LiPdPaSe3 (Cmcm); ML-r2SCAN+rVV10; hole mass 1.32 m_e
SiO2-GeO2-B2O3 glass (25.4 mol% GeO2 and 1.5 mol% B2O3, balance SiO2); ML-r2SCAN (remark: a learned potential made the glass); static dielectric constant 4.18
Al0.85La0.15O0.75N0.5 glass; ML-r2SCAN (remark: a learned potential made the glass); formation energy -2.41 eV/atom
Ba2ZnSeO6 (Fm-3m); ML-r2SCAN (remark: without LO-TO splitting); top optical phonon 658 cm-1
Mg2Si (Fm-3m), Fe on Mg's site; ML-HSE06 (remark: further charges may be stable); transition level above valence band (+1/0) 0.12 eV
orthorhombic IrTiBa3O7 (Cmcm, #63), (101) surface; ML-r2SCAN; surface energy 0.92 J/m2
monoclinic InMg11La (C2/m, #12); ML-r2SCAN; energy of formation -0.12 eV/atom
tetragonal Cr2Nb5Ti2CaO14 (P4/m, #83); ML-r2SCAN; plasma frequency 1.36 eV